| compound | symmetry | system | functional | remark | result |
|---|---|---|---|---|---|
| orthorhombic Al2Ra4Se5Te2 | Amm2 | Mg dopant on an Al site | an ML model of the study of a defect (r²SCAN+rVV10, against HSE06's band edges, with one trapped carrier's self-interaction removed) | further charges may be stable | defect's formation energy in mid-gap, under the growth that favours it 0.03 eV |
| orthorhombic Au2BaS4Sn | Pban | Al dopant on a Ba site | an ML model of the study of a defect (r²SCAN, against HSE06's band edges) | further charges may be stable | defect's formation energy in mid-gap, under the growth that favours it 2.39 eV |
| monoclinic C5H5AgO4 | P21 | vacant Ag site, at the chemical potential limit most favorable to the defect | ML-r²SCAN with HSE06 band edges | further charges may be stable | formation energy with Fermi level in mid gap 0.04 eV |
| orthorhombic BaO4Tm2 | Pna21 | Ba self-interstitial, at the chemical potential limit most favorable to the defect | ML-r²SCAN with HSE06 band edges | further charges may be stable | formation energy with Fermi level in mid gap 4.28 eV |
| orthorhombic GaITe | Pnma | Re dopant on a Ga site | an ML model of the study of a defect (r²SCAN+rVV10, against HSE06's band edges, with one trapped carrier's self-interaction removed) | further charges may be stable | defect's formation energy in mid-gap, under the growth that favours it 2.14 eV |
| cubic Cs2ErI6Na | Fm-3m | H interstitial defect, at the chemical potential limit most favorable to the defect | ML-r²SCAN+rVV10 with HSE06 band edges | further charges may be stable | formation energy with Fermi level in mid gap 2.29 eV |
| K7NbAs4 | Pmn21 | interstitial H, in the growth that favours it most | ML-r²SCAN+rVV10 with HSE06 band edges | further charges may be stable | formation energy with Fermi level in mid gap 1.04 eV |
| rhombohedral C22H28Cl6O9 | R3m | S dopant on a Cl site, at the chemical potential limit most favorable to the defect | ML-r²SCAN with HSE06 band edges | further charges may be stable | formation energy with Fermi level in mid gap 1.24 eV |
| Cu2GaAlO4 | P-3m1 | Mg on Cu's site, in the growth that favours it most | ML-r²SCAN with HSE06 band edges | further charges may be stable | formation energy with Fermi level in mid gap 2.88 eV |
| CaPtGa2O5 | Pccn | Ga vacancy, in the growth that favours it most | ML-r²SCAN with HSE06 band edges | further charges may be stable | formation energy with Fermi level in mid gap 1.37 eV |
| Sr6Y2Ga4Te15 | C2 | Y on Ga's site, in the growth that favours it most | ML-r²SCAN with HSE06 band edges | further charges may be stable | formation energy with Fermi level in mid gap 1.02 eV |
| monoclinic Cu3Lu2Se27Zn21 | P21/c | Mg dopant on a Cu site, at the chemical potential limit most favorable to the defect | ML-r²SCAN with HSE06 band edges | further charges may be stable | formation energy with Fermi level in mid gap 0.29 eV |